Approximate values from a learned model for possibly hypothetical materials (not first-principles results)

Calculations on monoclinic AgCuAl3B3O10 (P21/m, #11) with ML-DFT-r2SCAN (remark: without LO-TO splitting) yield a top zone-centre optical mode of 1290 cm^-1.
Calculations on tetragonal Pd14CrNb (P4/mmm, #123) with ML-DFT-r2SCAN yield a shear modulus of elasticity of 61 GPa.
With ML-DFT-r2SCAN, we obtain for monoclinic Ga5Fe6Ge2Au5 (Cm, #8) a formation energy per atom of -0.01 eV per atom.
With ML-r2SCAN+rVV10, we obtain for SbN2Te2 (C2/m) an estimated VBM–CBM gap of 0.00 eV.
Calculations on monoclinic NbAl2LiN4 (P21, #4) with ML-DFT-HSE06 yield a formation energy per atom of -1.18 eV per atom.
With ML-DFT-r2SCAN, we obtain for a dilute Si solute in Cu (Im-3m) a solution energy relative to the elemental solute of -0.16 eV.
With ML-DFT-HSE06, we obtain for CsAgCdS2 (Cmme) an estimated VBM–CBM gap of 3.07 eV.
With ML-HSE06+D3, we obtain for tetragonal Al2BiLi3Se6 (I-4, #82) a formation energy per atom of -1.02 eV per atom.
With ML-HSE06 with spin–orbit coupling, we obtain for the AlxGa1−xSb (x = 0.6875)/AlAs1−xSbx (x = 0.5) interface, coherently strained to (001)-oriented InAs (remark: this method failed a lab check) a band offset VBM(Al0.6875Ga0.3125Sb) − VBM(AlAs0.5Sb0.5) of 0.37 eV.
Calculations on orthorhombic AlBiBaO4 (P212121, #19) with ML-DFT-HSE06 yield a clamped-ion dielectric permittivity ε(∞) of 3.64.
Calculations on orthorhombic La4O4Se3(110) on a cubic indium antimonide (100) substrate, fit 2 with ML-r2SCAN+rVV10 (remark: this method failed a lab check) yield an ideal work of separation (W_sep) of 0.74 J/m^2.
Calculations on melt-quenched amorphous Al0.85Sr0.15O1.43 with ML-r2SCAN with HSE06's shift (remark: a learned potential made the glass; this method failed a lab check) yield an estimated Tauc gap energy ET of 5.44 eV.